Crystal & Symmetry & Theory & Remark & Highest optical phonon frequency at Γ [cm-1] \\
\hline
K2RbSbF8 & Imm2 & ML-r2SCAN & without LO-TO splitting & 612 \\
AcLu4NbSn4O18 & P6_3mc & ML-r²SCANh & without LO-TO splitting & 780 \\